Machine-learning estimates, not calculations

We ran ML-estimated hybrid DFT (HSE06) on Ba incorporated on the Hf sublattice next to the Na interstitial in m-HfO₂ (remark: shallow levels aren't counted) and found that its (+/-) charge transition level above the VBM is 1.39 eV.